Surrogate-model predictions

crystal; space group; system; method; result
wurtzite GaN; P63mc; substitutional Li on the Ga sublattice next to interstitial N; surrogate HSE06; binding energy of the pair in charge state 0 2.67 eV
ferroelectric orthorhombic HfO2; -; Mo_Hf substitution paired with a Ni interstitial; ML-predicted HSE06; stabilization energy of the pair in Mo_Hf(0) + Ni_i(0) → Mo_Hf–Ni_i(0) 0.57 eV
alpha-Al2O3; -; Sn replacing an Al atom next to a H_i interstitial; estimated HSE06; binding energy of the neutral pair 2.77 eV
hexagonal La2O3; -; complex of Ga at a La site and an O vacancy; ML-HSE06; stabilization energy of the pair in Ga_La(0) + v_O(+2) → Ga_La–v_O(+2) 0.61 eV